Ag2ZnRuO4 (space group P2/c)
functional: ML-r2SCAN
formation energy per atom: -0.90 eV/atom

Sc2B2N (space group R-3m, rhombohedral)
functional: ML-r2SCAN
formation energy per atom: -1.35 eV/atom

SrSc3CO3 (space group C2/m)
functional: ML-r2SCAN
formation energy per atom: -2.65 eV/atom

CoTi2O5 (space group C2/c, monoclinic)
functional: ML-r²SCAN+U
formation energy per atom: -2.79 eV/atom